Output of a DFT surrogate for known or invented materials.

When K0.5Na0.5TaO3/KTaO3 on SrZrO3(001) is calculated with an ML model of a dielectric-dependent hybrid+SOC (remark: this method failed a lab check), the CBO (KTaO3 relative to K0.5Na0.5TaO3) is -0.07 eV.
We ran ML-r2SCAN+U+rVV10 on NaTi7Fe2PdBr24 [P-1] and found that its hole effective mass m_p* is 10.0 mₑ.
When an isolated Bi impurity in Ag is calculated with ML-DFT-r2SCAN, the solution energy relative to the elemental solute is 0.58 eV.
We ran ML-HSE06+SOC on an InAs/In0.75Ga0.25Sb heterostructure (substrate: Al0.5625Ga0.4375Sb(001)) (remark: this method failed a lab check) and found that its CBO (In0.75Ga0.25Sb relative to InAs) is 0.72 eV.
We ran ML-r2SCAN with HSE06's shift on amorphous As11Ge8S81 (remark: a learned potential made the glass; this method failed a lab check) and found that its estimated optical gap E_opt from Tauc extrapolation is 2.38 eV.
When BiOCl monolayer supported on WSi2 (110) is calculated with ML-r2SCAN+rVV10 with HSE06 band edges (remark: this method failed a lab check), the n-type Schottky barrier is -0.42 eV.
When amorphous Al56Si35Mg9 oxide is calculated with an ML model of a learned potential, the density is 2.63 g/cm³.
We ran ML-r2SCAN+rVV10 on a cubic CaO (100)/cubic perovskite RbCaF3 (100) stack (remark: this method failed a lab check) and found that its work of interfacial separation is 0.85 J m⁻².
When the (110) surface of MgBeO2 [I-42d] (from the bulk band edges) is calculated with ML-DFT-HSE06, the VBM depth below vacuum is 7.06 eV.
When Ca7YTa15TcO48 [No. 143] is calculated with ML-DFT-r2SCAN, the compression modulus is 121 GPa.
When Tc at the Ca position in Ba2CaBi2 [No. 36] (optimal growth conditions for forming the defect) is calculated with ML-r2SCAN with HSE06 band edges (remark: further charges may be stable), the formation energy for E_F in the middle of the band gap is 2.48 eV.
We ran ML-r2SCAN with hybrid band edges on amorphous Al2Sr2O5 on top of WS2 monolayer (remark: a learned potential made the glass; this method failed a lab check) and found that its conduction band offset (Al2Sr2O5 relative to WS2) is 3.18 eV.
When amorphous Si82Sc18 oxynitride with 22% N is calculated with ML-DFT-r2SCAN (remark: a learned potential made the glass), the energy of formation per atom is -2.56 eV/atom.
We ran an ML model of a learned potential on amorphous As88Y12 oxide and found that its density is 3.71 g/cm³.
When K2HBr2Cl2 [No. 69] is calculated with ML-r2SCAN+rVV10, the effective mass of electrons is 1.92 mₑ.
We ran ML-DFT-r2SCAN on a Pd3Ta gate electrode on amorphous ZrO2, interfacial oxygen 7 nm⁻² (remark: a learned potential made the glass; this method failed a lab check) and found that its Φ_m,eff is 5.00 eV.